Crystal	Symmetry	System	Method	Remark	Result
Ca6Ir2In	Immm	-	ML-r2SCAN	-	interband ε2 (0.75 eV) 35.5
KCu4Ge2	R-3m, #166	-	ML-r2SCAN+rVV10	-	net moment 0.000 μB per atom
Mg18Cu3As2Pd	P-3m1	-	ML-r2SCAN	-	interband ε2 (0.75 eV) 63
NdTmTh2S7	P4/nnc	-	ML-r2SCAN	-	hole mass (along c) 0.90 m_e
MoZn7	Fm-3m, #225	-	ML-r2SCAN	-	widest phonon gap 5 cm-1
Ba2MnBi2	P4/mbm	-	ML-r2SCAN+rVV10	-	reflectance (650 nm) 36.2 %
Mn6RhSi	P4/mmm	-	ML-r2SCAN	-	largest atomic moment 3.70 μB
V2MnGa2	C2/m, #12	-	ML-r2SCAN	-	plasmonic quality −ε1/ε2 at 633 nm 0.01
ScPt2Ga	Fm-3m, #225	-	ML-r2SCAN	-	daylight through a 10 nm film 55.3 %
BaBiTeF10	P-4, #81	-	ML-r2SCAN+rVV10 shifted to the HSE06 gap	-	refractive index at 589 nm (across c) 1.68
amorphous indium silicon oxynitride (Si/(In+Si) = 0.29, N/(N+O) = 0.25)	-	-	ML-r2SCAN+rVV10	a learned potential made the glass	mean coordination of the cations 5.07
CrMo3C4	Cm, #8	-	ML-r2SCAN	-	permittivity at 633 nm (ε2) 26.3
CaPt2YAl	I-4m2	-	ML-r2SCAN	-	cohesive energy with spin-orbit coupling 5.13 eV/atom
Fe(110)–NiSi2(110) interface	-	-	ML-r2SCAN+rVV10	this method failed a lab check	work of adhesion (at most twice the metal's surface energy) 4.00 J/m²
CsK2Ho(PO4)2	P-3m1, #164	at 300 K	ML-r2SCAN	-	lattice thermal conductivity 1.19 W/(m K)
Y10ErGe2Sb9	P-1	-	ML-r2SCAN+rVV10	-	interband ε2 (5 eV) 9.6